Machine-learning estimates, not calculations

When the nearest-neighbour pair of the W-on-In substitution and a single Mo atom replacing In in bixbyite In2O3 in Ia-3 is calculated with ML-predicted HSE06, the binding energy (Fermi level at mid-gap) is -2.19 eV.
When one Nb atom in place of a host B atom in the first coordination shell of a single C atom replacing B in bulk hexagonal BN is calculated with ML-estimated HSE06, the binding energy for C_B(0) + Nb_B(-1) → C_B–Nb_B(-1) is 1.35 eV.
When one Ge atom in place of a host In atom with the Mn interstitial as its nearest neighbour in In0.5Ga0.5As, with In and Ga in alternate (001) planes (the real alloy is mostly random) is calculated with ML-HSE06, the binding energy for E_F pinned at the conduction band's bottom is 0.12 eV.
When a nearest-neighbor pair of sulfur replacing an oxygen atom and hafnium in place of one silicon atom in alpha-quartz SiO2 in P3221 is calculated with ML-predicted HSE06, the binding energy (positive if they attract) (Hf_Si(0) + S_O(+2) + 2 h⁺ → Hf_Si–S_O(+4)) is 2.55 eV.
When a complex of P replacing a Hf atom and Ta in place of one Hf atom in polar orthorhombic HfO2 is calculated with ML-estimated HSE06, the binding energy (positive if they attract) (P_Hf(-3) + Ta_Hf(-1) → P_Hf–Ta_Hf(-4)) is 0.2 eV.
When interstitial Mn next to a N_i interstitial in alpha-Al2O3 in R-3c is calculated with ML-HSE06, the stabilization energy of the pair in Mn_i(+3) + N_i(+1) → Mn_i–N_i(+4) is -0.33 eV.
We ran ML-HSE06 on the nearest-neighbour configuration of the K-on-Zr substitution and Si on the Zr sublattice in HfZrO4 in Pc (an ordered alloy) and found that its neutral-state association energy is 1.73 eV.
When a phosphorus atom occupying a gallium site paired with silicon replacing a gallium atom in β-Ga2O3 is calculated with estimated HSE06 (remark: shallow levels aren't counted), the +3/+1 charge-state transition energy above the VBM is 3.35 eV.